Surrogate-model predictions for real and hypothetical materials (not first-principles results)

ML-HSE run on yttrium orthovanadate (Cmcm), magnesium replacing yttrium (remark: further charges may be stable) finished: (0/-) CTL above the VBM = 0.86 eV
ML-HSE run on La4Bi2BaO10 (P21/c), antisite barium on the bismuth sublattice (remark: further charges may be stable) finished: (0/-) CTL above the VBM = 0.65 eV